Estimated by a model fitted to DFT

Within ML-predicted r²SCAN+rVV10, trigonal Rb₂PtC₂(10-10) covered by cubic Ba₃SnO(100) (remark: this method failed a lab check: work of separation) is found to have a work of separation of 0.6 J/m².

Cmcm Y3Ge4(001) on Pnnm Pd2B(101) was studied in ML-predicted r²SCAN+rVV10, where its work of separation equals 2.6 J/m².

Within ML-predicted r²SCAN+rVV10, cubic ErAuSn(110) covered by cubic SrTiO₃(110) is found to have a work of separation of 1.7 J/m².

Within ML-predicted r²SCAN+rVV10, P-6m2 MoP(0001) on Pnma SrZnO2(001) (remark: this method failed a lab check: work of separation) is found to have a work of separation of 2.6 J/m².